formula, symmetry, theory, states at the Fermi level [per eV per atom]
Zr₂V₉Cr₉Sn₄, #155, ML-r²SCAN, 0.59
Zr₆NiAl, #139, ML-r²SCAN, 0.9
Sc₂Pd₉Te, #123, ML-r²SCAN, 0.48
Ca₃AuGa₂, #65, ML-r²SCAN, 0.48
TaV₅Ir₂, #115, ML-r²SCAN, 0.47
CaIr2GeSi, I4mm, ML-r²SCAN, 0.25
MnCrTe₄, #10, ML-r2SCAN+rVV10, 0.37
Y₆SbAs₃Se₂, #12, ML-r2SCAN+rVV10, 0.28
Sc2SrPd, Cmmm, ML-r2SCAN+rVV10, 0.9
Tl₂Cu₂MnTe₄, #12, ML-r2SCAN+rVV10, 0.36
Mg₇Na₆, #166, ML-r²SCAN, 0.41
TiNb₄Ir₅, #123, ML-r²SCAN, 0.8
PrZrVIrPt, #44, ML-r²SCAN, 0.64
EuIn₆Ga₂₄Sn₃, #25, ML-r²SCAN, 0.36
MgSc₃Ga₂Pd₅Au₇, #160, ML-r²SCAN, 0.43
BaAuPt₂Ge, #44, ML-r²SCAN, 0.43
Zr₃Ir₂FeAl₃, #189, ML-r²SCAN, 0.49
YbZnSn, #186, ML-r²SCAN, 0.28
Nb₃SiMn₄, #123, ML-r²SCAN, 0.41
Nb₅CrMn₄, #191, ML-r²SCAN, 0.54
Ni₃Si₂, #62, ML-r²SCAN, 0.41
Zr₂Ir₃Ge₅, #72, ML-r²SCAN, 0.32
Ni₃Mo₄Ge₂, #189, ML-r²SCAN, 0.7
Ta4CrFe, P4/mmm, ML-r²SCAN, 0.55
In3BiSe2, I4/mmm, ML-r2SCAN+rVV10, 0.31
Cu₂Au₆Y, #69, ML-r²SCAN, 0.32
ReOs3, P63/mmc, ML-r²SCAN, 0.54
Na₁₄Li₆Zr₃₉Cd₁₀, #10, ML-r²SCAN, 0.64
Ca₂AgIn₇, #99, ML-r²SCAN, 0.22
La₂MgC, #160, ML-r2SCAN+rVV10, 0.64
SrHg₂Sc₂, #12, ML-r²SCAN, 0.71
VCu₄Au₅, #123, ML-r²SCAN, 0.36